Neural-network predictions for possibly hypothetical materials.

With ML-DFT (r2SCAN), we obtain for lutetium bismuth oxide (LuBiO4) [I4_1/a] an average linear thermal expansion coefficient at 300 K of 10 ×10⁻⁶ K⁻¹.

Calculations on the Al3CuP2Te2 (001) surface [P-4m2] with ML-r²SCAN+rVV10 yield a surface energy γ of 0.6 J m⁻².